Approximate values from a learned model (not first-principles results)

At the ML-r2SCAN+D3 level, amorphous Te48As30Sb19Se3 (remark: a learned potential made the glass) shows a ΔE_form of 0.07 eV atom⁻¹.
At the ML-HSE06 hybrid DFT level, hexagonal Zn2ZrON2 in P63mc, No. 186 shows a high-frequency dielectric constant ε∞ of 5.62.
According to ML-r2SCAN meta-GGA, TaB2 on Ga2AsSb(001) has an interfacial energy of 1.34 J/m².
At the ML-r2SCAN with hybrid band edges level, amorphous MgZrO3 on Ge (remark: a learned potential made the glass; this method failed a lab check) shows a conduction band offset Ec(MgZrO3) − Ec(Ge) of 2.58 eV.
At the ML-r2SCAN with hybrid band edges level, the P0.6Hf0.4O2.3–WSe2 monolayer interface (remark: a learned potential made the glass; this method failed a lab check) shows a conduction band offset Ec(P0.6Hf0.4O2.3) − Ec(WSe2) of 1.86 eV.
According to ML-r2SCAN+rVV10, WO3(−101) with a CuPd(110) overlayer (remark: this method failed a lab check) has an interfacial cleavage energy of 0.64 J/m².
At the ML-r2SCAN meta-GGA level, orthorhombic Zn4BeSi2O8(O2) in C2221, No. 20 shows a hole mass of 4.7 mₑ.
At the ML-HSE06 hybrid DFT level, Sc4IrGe8 in Pmm2 shows an estimated E_gap of 0.00 eV.
According to an ML model of a learned potential, amorphous La2O3-Al2O3-Sc2O3-SiO2 (36.4 mol% Al2O3, 13.1 mol% SiO2 and 7.5 mol% Sc2O3, balance La2O3) has a mass density ρm of 4.72 g cm⁻³.
According to ML-r2SCAN+rVV10, tetragonal Ag2GaSnTe4 in I-4, No. 82 has an intraband plasma frequency of 1.84 eV.
At the ML-r2SCAN+rVV10 with HSE06 band edges level, F-43m ZnS(110) on P213 RuSi(110) shows a valence band offset Ev(ZnS) − Ev(RuSi) of -1.66 eV.
According to ML-HSE06 hybrid DFT, rhombohedral Hf3TiO8 in R-3m, No. 166 has an estimated E_gap of 4.37 eV.
At the ML-DFT (PBEsol) level, tetragonal TaMoN in P4/nmm, No. 129 shows an estimated E_gap of 0.00 eV.
At the ML-HSE06 hybrid DFT level, orthorhombic CaCdSnS4 in Ama2, No. 40 shows an estimated E_gap of 3.12 eV.
At the ML-RPBE level, a (0001)-oriented hexagonal GeBi4Mo2S3 surface in P-6m2, No. 187 shows a DFT (RPBE) adsorption energy for C* of 4.26 eV.
According to ML-r2SCAN meta-GGA, orthorhombic LiSc(BH4)4 in Ccc2, No. 37 has a ΔHf of -0.27 eV atom⁻¹.
At the ML-HSE06 + SOC level, the InxGa1−xP (x = 0.375)/AlAs1−xPx (x = 0.8125) heterojunction grown on GaAs(110) (remark: this method failed a lab check) shows a conduction band offset Ec(AlAs0.1875P0.8125) − Ec(In0.375Ga0.625P) of -0.31 eV.
At the ML-r2SCAN meta-GGA level, a (100)-oriented tetragonal SMn surface in P4/mmm, No. 123 shows a workfunction of 4.58 eV.
According to ML-r2SCAN+rVV10 with HSE06 band edges, Nd(0001) deposited on cubic ZnS(110) (remark: this method failed a lab check; 4f levels left out) has an Ec − EF at the interface of 1.00 eV.
At the ML-r2SCAN meta-GGA level, the HfSiO4/largely disordered Al3Hf interface (remark: a learned potential made the glass) shows a work of adhesion Wad for rigid separation of 1.52 J/m².
According to ML-r2SCAN meta-GGA, a (110)-oriented orthorhombic Sr2Pb5Cu2S8 surface in Cccm, No. 66 has a surface energy of 0.37 J/m².
At the ML-r2SCAN meta-GGA level, hexagonal Ta5Si3N in P63/mcm, No. 193 shows a modulus of rigidity of 136 GPa.
At the ML-r2SCAN meta-GGA level, the Al2O3/largely disordered Ti3Sc interface, with 4.5 interfacial O atoms per nm² (remark: a learned potential made the glass) shows a work of adhesion Wad for rigid separation of 3.51 J/m².
According to ML-r2SCAN meta-GGA, hexagonal Ga2Pd10SeS in P63/mmc, No. 194 has an estimated E_gap of 0.00 eV.
According to ML-HSE06 hybrid DFT, amorphous Ge11Ga12Te63Se14 (remark: a learned potential made the glass) has an estimated electronic band gap ignoring tail states of 1.36 eV.
At the ML-r2SCAN+rVV10 with HSE06 band edges level, substitutional manganese on the zinc site (Mn_Zn) in orthorhombic HgZn3Se4 in Pmn21, No. 31 (at the allowed chemical potentials that minimize its formation energy) (remark: further charges may be stable) shows a defect formation energy with EF halfway between the VBM and CBM of -0.05 eV.
At the ML-r2SCAN meta-GGA level, a (213)-oriented tetragonal LaMnCuP2 surface in I-4m2, No. 119 shows a workfunction of 3.60 eV.
According to ML-r2SCAN+rVV10 with HSE06 band edges, Bi2Te3 monolayer in contact with Zn(0001) (remark: this method failed a lab check) has an Ec − EF at the interface of -0.67 eV.
At the ML-r2SCAN+rVV10 level, the Zr5As2Te4 homobilayer (remark: this method failed a lab check) shows a reversible work of separation per unit interface area of 0.382 J/m².
According to ML-r2SCAN+rVV10 with HSE06 band edges, IrSi(101) deposited on tetragonal GeO2(100) (remark: this method failed a lab check) has an Ec − EF at the interface of 0.11 eV.
At the ML-r2SCAN+rVV10 with HSE06 band edges level, Bi2Se3 monolayer in contact with NbS2 (remark: this method failed a lab check) shows an Ec − EF at the interface of 0.52 eV.
According to ML-r2SCAN meta-GGA, a (001)-oriented orthorhombic NaAuIn2 surface in Cmcm, No. 63 has a workfunction of 3.77 eV.